{"compound": "TaCoNiRu", "space_group": "Pmmm, #47", "method": "ML-r2SCAN", "AU": 1.0}
{"compound": "GdRh2", "space_group": "Imma, #74", "method": "ML-r2SCAN", "AU": 0.4}
{"compound": "ScCuGeSi", "space_group": "P4/nmm, #129", "method": "ML-r2SCAN", "AU": 0.27}
{"compound": "B5Al3", "space_group": "I41md", "method": "ML-r2SCAN", "AU": 0.6}
{"compound": "Nb3C2", "space_group": "C2/m, #12", "method": "ML-r2SCAN", "AU": 0.3}
{"compound": "BaZn2Al4", "space_group": "Cmmm, #65", "method": "ML-r2SCAN", "AU": 2.0}
{"compound": "AuSe2O5", "space_group": "C2/c, #15", "method": "ML-r2SCAN+rVV10", "AU": 2.7}
{"compound": "SrLa4O8", "space_group": "C2/m, #12", "method": "ML-r2SCAN+U", "AU": 0.8}
{"compound": "SrYCo13Pd2Au", "space_group": "Immm, #71", "method": "ML-r2SCAN", "AU": 0.7}
{"compound": "Ti16H20Cu2CoN2O22", "space_group": "P-1, #2", "method": "ML-r2SCAN+rVV10", "AU": 1.1}
{"compound": "La3Y3Sc12Cu6Sn7", "space_group": "P-3m1, #164", "method": "ML-r2SCAN", "AU": 0.4}
{"compound": "LaNi4Si", "space_group": "Cmmm, #65", "method": "ML-r2SCAN", "AU": 0.4}
{"compound": "Pd2Cu2Si3", "space_group": "Cmcm, #63", "method": "ML-r2SCAN", "AU": 1.0}
{"compound": "Zr8N4Se", "space_group": "F-43m, #216", "method": "ML-r2SCAN", "AU": 0.5}
{"compound": "ScCu4B2O10", "space_group": "P-1", "method": "ML-r2SCAN", "AU": 1.3}
{"compound": "Zn2NiGa", "space_group": "Fm-3m, #225", "method": "ML-r2SCAN", "AU": 4}